Estimates, from a fitted model

Columns: ML-estimated static dielectric constant ε(0); ML-estimated formation enthalpy [eV/atom]; ML-estimated Young's modulus [GPa]; ML-estimated high-frequency dielectric constant
Ba₂Yb₀.₉₉La₀.₀₁NbCe₀.₀₁₈O₆.₀₄: 35, -3.46, 183, 4.28
EuIF: 9, -3.08, 43.6, 3.68
BiCeOSe₂: 60, -1.80, 74, 15.2
ClHMg: 7.4, -1.25, 43.0, 3.14
O₉Sc₂SrTa₂ (I4/mmm): 34, -3.48, 202, 4.35
BaAs2H4O8 (P-1): 8, -1.66, 54, 2.79
Eu₂H₃ORb: 12, -1.25, 48.7, 5.4
F₂GdSeTl: 22, -2.69, 68, 5.4
K2GeCl6O18: 5.8, -0.47, 24.5, 2.64
DyNbO₆Ti: 27, -3.36, 183, 4.89
Ca0.91Sr0.09MnO3: 40, -2.58, 247, 7.2
ClF₅Rb₂: 6.1, -1.84, 20.9, 2.13
Sr1.4Ca0.6HoNbO6: 28, -3.43, 190, 4.18
Li₁.₈O₀.₂MgSi (P-43m): 20, -0.47, 84, 12.7
K₄Li₂O₁₁P₂Y₂: 9, -2.91, 91, 2.77
MgO₄Sr₃: 13, -3.04, 154, 3.41
Sr3Sm3As5O20: 12, -2.63, 109, 3.30
Ba₂TbNb₀.₉₈Ta₀.₀₂Ce₀.₀₁₈O₆.₀₄ (I4/m): 40, -3.41, 181, 4.47
Mg2ZnCdO4: 9, -2.30, 139, 3.50
diyttrium triselenide (Y₂Se₃): 14, -2.14, 66, 6.4
Br₁₃K₈LiMn₂: 6.4, -1.83, 21.0, 2.82
Br₃Co₂GeO₇Y₃: 10, -2.54, 84, 3.75
AgInO₈Se₂: 8, -0.96, 56, 3.20
FeSc₂Te₄: 23, -1.02, 61, 12.3